These calculated values have been blurred a little, so none is exact.

Within the approximate r2SCAN meta-GGA approximation, the segregation energy (from the interior of In0.25Ga0.75As) for the In0.25Ga0.75As/GaAs(001) heterojunction with an interfacial Te_As defect (2D concentration of 0.78×10¹⁴ atoms per cm²) takes the value about 0.09 eV.
For reference, the approximate r²SCAN+rVV10 unrelaxed work of separation for monolayer TiS3 on ZrSiTe is 0.17 J/m².
Entry for a F–vacancy defect pair (F_O–V_Si) in alpha-quartz silicon(IV) oxide (P3221): approximate HSE06 hybrid DFT binding energy (positive if they attract) (F_O(+1) + v_Si(0) → F_O–v_Si(+1)) = 2.75 eV.
System: the Zn-for-Al or Zn-for-Ga substitution at the heterointerface of AlN on (0001)-oriented GaN (2D concentration of 2.85×10¹⁴ atoms per cm²); functional: approximate r2SCAN meta-GGA; partition energy (inside AlN less inside GaN): about 0.17 eV.
If you need the segregation energy (from the interior of Si0.5Ge0.5) for Mg substituting for Ge or Si at the Si0.5Ge0.5/Si(110) heterointerface (2D concentration of 1.19×10¹⁴ atoms per cm²) (remark: another sort of site lies lower; the alloy is an ordered stand-in), approximate HSE06 hybrid DFT gives about 0.02 eV.
Question: For a phosphorene/GaSe heterobilayer, what is the electron barrier from the lower sheet into the upper in approximate r²SCAN+rVV10 with HSE06 band edges? Answer: -0.29 eV.
Note that the approximate r²SCAN+rVV10 with HSE06 band edges conduction offset (film less substrate) for the cubic AlAs(110)/cubic TiNiSn(110) interface is 0.37 eV.
Property: segregation energy per defect; system: the Σ5(310) symmetric tilt grain boundary in Cu with O on the large-volume substitutional site; approximate r²SCAN (VASP, on a learned potential's structure, cutoff ev: 450, mesh ang: 32) value: -0.43 eV.
Applied to the Rh Σ27(115) GB with P segregated to interstitial position 1, approximate r²SCAN (VASP, on a learned potential's structure, cutoff ev: 450, mesh ang: 32, semicore: True) gives the segregation energy per defect as about -1.96 eV.
If approximate r2SCAN meta-GGA is used for a Sc–H defect pair (Sc_Hf–H_i) in hafnium zirconate (Pc, ordered alloy), the resulting transition level above valence band (+1/0) is -0.41 eV.
Approximate HSE06 hybrid DFT binding energy (positive if they attract) (Fermi level at mid-gap) for La on Hf's site next to a vacancy of O in HfZrO4 (Pc, an ordered alloy): 1.0 eV.
The table lists the approximate r2SCAN meta-GGA migration barrier (within the (0 0 1) plane) for He migration by the interstitial mechanism in La2O3 (P-3m1, hexagonal, charge 0) (remark: The lowest form's or the saddle's largest moves, in the smaller cell and then in HSE06, add up to over 0.8 Å, so HSE06's value is less sure) as about 0.98 eV.
The entry for a (10-15) grain boundary in Ru with C in hole 2 records the approximate r²SCAN (VASP, on a learned potential's structure, cutoff ev: 450, mesh ang: 32, semicore: True) segregation energy per defect as -1.49 eV.
